Neural-network predictions for materials that may not exist (not first-principles results):

ML-HSE06 with spin–orbit coupling run on Hg0.375Cd0.5Mg0.125S0.1875Se0.25Te0.5625–ZnSe0.1875Te0.8125 heterointerface, (001) orientation, at the in-plane lattice constant of GaSb finished: predicted bandgap of Hg0.375Cd0.5Mg0.125S0.1875Se0.25Te0.5625 = 0.74 eV
ML-hybrid DFT (HSE06) run on FeZrTiSnO6 (R3m) finished: predicted Eg^dir = 2.66 eV
ML-DFT (r2SCAN) run on Bi6Pt2O11 (R3m) finished: total intensity of the IR-active modes = 16772 km/mol
ML-r2SCAN+rVV10 run on V3C2Se2 (P6_3mc) finished: electronic density of states at the Fermi level N(EF) = 0.368 per eV per atom